Surrogate-model predictions

Y$_2$Ge$_2$O$_7$(001) (P4$_3$2$_1$2) grown on BaBr$_2$(100) (Pnma); surrogate r2SCAN+rVV10; ideal work of separation (W$_{sep}$) 0.7 J m-2
LaCuO$_3$(11-20) (R-3c) grown on NaInS$_2$(10-14) (R-3m); surrogate r2SCAN+rVV10 (remark: this method failed a lab check: work of separation); ideal work of separation (W$_{sep}$) 0.7 J m-2
BN(0001) (P6$_3$/mmc) grown on Ge$_2$ON$_2$(100) (Cmc2$_1$); surrogate r2SCAN+rVV10; ideal work of separation (W$_{sep}$) 0.4 J m-2
Ni$_3$Si(100) (Pm-3m) grown on TiC(100) (Fm-3m); surrogate r2SCAN+rVV10; ideal work of separation (W$_{sep}$) 3.8 J m-2
Pd(111)/Li$_2$O(111) interface; surrogate r2SCAN+rVV10 (remark: this method failed a lab check: a work of adhesion's change between two substrates); separation work 0.8 J m-2
Ba(110)/TaB(101) interface; surrogate r2SCAN+rVV10 (remark: this method has passed no lab check, and failed one on pairs that react); separation work 1.8 J m-2
Ti$_2$O(0001) (P-3m1) grown on Pt$_2$Ge(11-21) (P-62m); surrogate r2SCAN+rVV10; ideal work of separation (W$_{sep}$) 5.2 J m-2
Ir$_2$P(100) (Fm-3m) grown on La$_2$O$_3$(0001) (P-3m1); surrogate r2SCAN+rVV10 (remark: this method failed a lab check: work of separation); ideal work of separation (W$_{sep}$) 1.6 J m-2
TaN(11-20) (P-62m) grown on PdSe$_2$(001) (Pbca); surrogate r2SCAN+rVV10 (remark: this method failed a lab check: work of separation); ideal work of separation (W$_{sep}$) 0.5 J m-2
Nb(110)/RuB$_2$(210) interface; surrogate r2SCAN+rVV10 (remark: this method has passed no lab check, and failed one on pairs that react); separation work 4.5 J m-2
W(100) (Im-3m) grown on SnS$_2$(0001) (P-3m1); surrogate r2SCAN+rVV10 (remark: this method failed a lab check: work of separation); ideal work of separation (W$_{sep}$) 3.6 J m-2
HfC(100) (Fm-3m) grown on BaSnO$_3$(100) (Pm-3m); surrogate r2SCAN+rVV10 (remark: this method failed a lab check: work of separation); ideal work of separation (W$_{sep}$) 1.6 J m-2
P-3m1 TiTe2(0001) on Fd-3m TiW(100) [bcc (100)]; surrogate r2SCAN+rVV10; ideal work of separation (W$_{sep}$) 2 J m-2
Ru$_5$Si$_3$(100) (Pbam) grown on WB$_2$(0001) (P6$_3$/mmc); surrogate r2SCAN+rVV10; ideal work of separation (W$_{sep}$) 5.5 J m-2
ErMg(111) (Pm-3m) grown on Tl(0001) (P6$_3$/mmc); surrogate r2SCAN+rVV10; ideal work of separation (W$_{sep}$) 1.9 J m-2
RbErS$_2$(0001) (R-3m) grown on Bi$_4$O$_7$(010) (P-1); surrogate r2SCAN+rVV10; ideal work of separation (W$_{sep}$) 0.9 J m-2
P4/nmm ZrSiS(001) on P-31c Ti6O(0001); surrogate r2SCAN+rVV10; ideal work of separation (W$_{sep}$) 3.1 J m-2
YSi$_2$(10-10) (P6/mmm) grown on PrPt$_2$(110) (Fd-3m); surrogate r2SCAN+rVV10; ideal work of separation (W$_{sep}$) 3.2 J m-2
KMgF$_3$(100) (Pm-3m) grown on BaMoO$_4$(001) (I4$_1$/a); surrogate r2SCAN+rVV10; ideal work of separation (W$_{sep}$) 0.9 J m-2
P4/mmm TiAl(110) on Cmcm ScGe2(010); surrogate r2SCAN+rVV10; ideal work of separation (W$_{sep}$) 3.8 J m-2
Mo(110) on SiC(10−10) (4H structure); surrogate r2SCAN+rVV10 (remark: this method failed its lab check); separation work 3.8 J m-2
Pm-3m YPd3(111) on P63/mmc Co(10-11); surrogate r2SCAN+rVV10; ideal work of separation (W$_{sep}$) 3.1 J m-2
Fe$_3$Al(100) (Fm-3m) grown on Ru$_2$B$_3$(10-12) (P6$_3$/mmc); surrogate r2SCAN+rVV10; ideal work of separation (W$_{sep}$) 5 J m-2
CsF(100) (Fm-3m) grown on InPO$_4$(112) (Cmcm); surrogate r2SCAN+rVV10; ideal work of separation (W$_{sep}$) 0.5 J m-2